Estimated by a model fitted to DFT

crystal, space group, system, theory, result
alpha-quartz SiO2, P3221, Zn on Si's site next to interstitial Li, surrogate hybrid DFT (HSE06), "Eb ((Zn_Si–Li_i)^• from Zn_Si^× + Li_i^•, positive = bound) 0.66 eV"
Ge1 O2, "P42/mnm, tetragonal", "Te interstitial migration, rutile, net charge 0", ML-hybrid DFT (HSE06), migration barrier 0.82 eV